Estimated by a model fitted to DFT

[estimated r2SCAN] SiC (P63mc), interstitial P atom, q = 0, 4H: migration enthalpy = 1.44 eV